Rough figures, taken from calculations and perturbed at random

baddeleyite-type HfO2, pair made of Ca at the Hf position and Sn at the Hf position
functional: approximate HSE
remark: the host may rearrange around Ca_Hf–Sn_Hf(0); the host may rearrange around Ca_Hf(0)
complex binding energy (neutral pair from neutral constituents, > 0 is attractive): 0.21 eV

diamond cubic Si (Fd-3m), Zn on Si's site next to interstitial Co
functional: approximate HSE
(0/-) charge transition level above the VBM: 0.16 eV

zinc-blende GaAs, pair made of C at the As position and a Ga-on-As antisite defect
functional: approximate HSE
(2-/3-) charge transition level above the VBM: 1.37 eV

wurtzite AlN (P63mc), C on N's site next to Ge on Al's site
functional: approximate HSE
complex binding energy (C(N)^- + Ge(Al)^- → (C(N)–Ge(Al))^2-, > 0 is attractive): 0.18 eV

zinc-blende Si0.5Ge0.5 (No. 216), pair made of P at the Ge position and Sn at the Ge position, atomically ordered alloy
functional: approximate HSE
remark: P_Ge–Sn_Ge(+1) can rearrange into a lower defect; Sn_Ge(0) can rearrange into a lower defect
complex binding energy (P(Ge)^+ + Sn(Ge)^0 → (P(Ge)–Sn(Ge))^+, > 0 is attractive): 0.01 eV

β-Ga2O3, pair made of N at the O position and Zn at the Ga position
functional: approximate HSE
remark: N_O–Zn_Ga(+6) is lower with its parts further apart; N_O–Zn_Ga(+6) may not be converged; the host may rearrange around N_O–Zn_Ga(+4)
(6+/4+) charge transition level above the VBM: 0.37 eV

CaF2 (No. 225), interstitial As (As(i)) diffusion, fluorite-type, -1 charge state
functional: approximate r²SCAN
migration barrier within the (1 1 1) plane: 0.19 eV

InGaZnO4 (P2/m), N on O's site next to Sn on In's site, an ordered alloy
functional: approximate HSE
remark: N_O–Sn_In(+5) may not be converged; N_O(+4) may not be converged
complex binding energy (N(O)^4+ + Sn(In)^+ → (N(O)–Sn(In))^5+, > 0 is attractive): -1.57 eV